Estimated by a model fitted to DFT

ML-predicted r²SCAN+rVV10 gives P6/mmm YCu5(0001) on Pnma PdSi(101) a work of interfacial separation of 3 J m-2.

ML-predicted r²SCAN+rVV10 gives I4/mmm La2BiO2(103) on Pm-3m AuZn(110) a work of interfacial separation of 1.3 J m-2.

ML-predicted r²SCAN+rVV10 gives C2/m TaAs2(10-1) on Immm CsS(010) (remark: this method failed a lab check: work of separation) a work of interfacial separation of 0.5 J m-2.

ML-predicted r²SCAN+rVV10 predicts that the orthorhombic AuSn4 (001)/rhombohedral As (0001) interface has a work of interfacial separation of 0.5 J m-2.

ML-predicted r²SCAN+rVV10 predicts that the chalcopyrite CaGeN2 (001)/orthorhombic Sb2Se3 (100) interface has a work of interfacial separation of 0.9 J m-2.

ML-predicted r²SCAN+rVV10 gives the L12 TmIn3 (100)/tetragonal Ta3B2 (100) interface a work of interfacial separation of 3.4 J m-2.

ML-predicted r²SCAN+rVV10 predicts that the hexagonal TaB2 (10-12)/orthorhombic V3B4 (001) interface has a work of interfacial separation of 5.8 J m-2.

ML-predicted r²SCAN+rVV10 gives I4/mmm Gd2BiO2(103) on Pnnm NiSb2(010) a work of interfacial separation of 0.9 J m-2.

ML-predicted r²SCAN+rVV10 predicts that P-6m2 WN(10-10) on C2/c V2Se9(110) (remark: this method failed a lab check: work of separation) has a work of interfacial separation of 0.5 J m-2.

ML-predicted r²SCAN+rVV10 gives I4/mmm Pt2Si(112) on Cmcm BaPdS2(110) (remark: this method failed a lab check: work of separation) a work of interfacial separation of 1.1 J m-2.

ML-predicted r²SCAN+rVV10 predicts that the hexagonal YB2 (10-11)/trigonal GaPO4 (0001) interface (remark: this method failed a lab check: work of separation) has a work of interfacial separation of 2.7 J m-2.

ML-predicted r²SCAN+rVV10 predicts that the cubic ZrMo2 (100)/cubic YPt3 (100) interface has a work of interfacial separation of 5.3 J m-2.

ML-predicted r²SCAN+rVV10 gives the orthorhombic TiGe2 (001)/orthorhombic Ag3Sn (001) interface a work of interfacial separation of 1.6 J m-2.

ML-predicted r²SCAN+rVV10 predicts that the orthorhombic CaTiO3 (100)/cubic GaSb (110) interface has a work of interfacial separation of 0.4 J m-2.

ML-predicted r²SCAN+rVV10 gives the rhombohedral Bi (01-12)/cubic YMg (110) interface a work of interfacial separation of 1.8 J m-2.

ML-predicted r²SCAN+rVV10 predicts that the cubic YMg (110)/tetragonal Mo2N (001) interface has a work of interfacial separation of 3 J m-2.

ML-predicted r²SCAN+rVV10 predicts that the hexagonal AuSn (10-10)/α-Li2O (111) interface (remark: this method failed a lab check: work of separation) has a work of interfacial separation of 0.5 J m-2.

ML-predicted r²SCAN+rVV10 gives the double perovskite Ca3WO6 (001)/orthorhombic Pb2OClF (010) interface a work of interfacial separation of 0.5 J m-2.

ML-predicted r²SCAN+rVV10 gives P-421m AgYTe2(100) on R-3m CuInO2(11-20) a work of interfacial separation of 1.1 J m-2.

ML-predicted r²SCAN+rVV10 predicts that the hexagonal Pd2Ge (10-10)/trigonal Nd2O2S (0001) interface (remark: this method failed a lab check: work of separation) has a work of interfacial separation of 1.1 J m-2.

ML-predicted r²SCAN+rVV10 gives the cubic Cu3Au (110)/cubic LaS (100) interface a work of interfacial separation of 1.7 J m-2.

ML-predicted r²SCAN+rVV10 predicts that the cubic ZnS (110)/cubic SiC2N4 (110) interface has a work of interfacial separation of 0.4 J m-2.

ML-predicted r²SCAN+rVV10 gives the face-centered cubic Au (110)/monoclinic TaSe3 (10-2) interface a work of interfacial separation of 0.9 J m-2.

ML-predicted r²SCAN+rVV10 gives the β-Ta2N (0001)/trigonal SrMg2Sb2 (0001) interface (remark: this method failed a lab check: work of separation) a work of interfacial separation of 2 J m-2.

ML-predicted r²SCAN+rVV10 gives the body-centered cubic Li (100)/tetragonal Ti2N (210) interface a work of interfacial separation of 1.6 J m-2.

ML-predicted r²SCAN+rVV10 predicts that the tetragonal Sn (110)/tetragonal RbAlF4 (100) interface (remark: this method failed a lab check: work of separation) has a work of interfacial separation of 0.2 J m-2.

ML-predicted r²SCAN+rVV10 predicts that the TiSi2 (021) (Cmcm)/tetragonal FeNi (100) interface has a work of interfacial separation of 3.8 J m-2.

ML-predicted r²SCAN+rVV10 gives the rhombohedral RbTbS2 (10-14)/SnSe (010) (Cmcm) interface a work of interfacial separation of 0.5 J m-2.

ML-predicted r²SCAN+rVV10 gives the CaCu5-type ThIr5 (0001)/trigonal CaMg2Sb2 (0001) interface (remark: this method failed a lab check: work of separation) a work of interfacial separation of 3.1 J m-2.

ML-predicted r²SCAN+rVV10 predicts that P4/mmm MnPt(110) on Immm Li2PdO2(001) (remark: this method failed a lab check: work of separation) has a work of interfacial separation of 1.5 J m-2.

ML-predicted r²SCAN+rVV10 gives the hexagonal YSi2 (10-11)/orthorhombic K2PtS2 (011) interface (remark: this method failed a lab check: work of separation) a work of interfacial separation of 0.4 J m-2.

ML-predicted r²SCAN+rVV10 gives the hexagonal Hf (10-10)/B32 LiGa (100) interface a work of interfacial separation of 2.5 J m-2.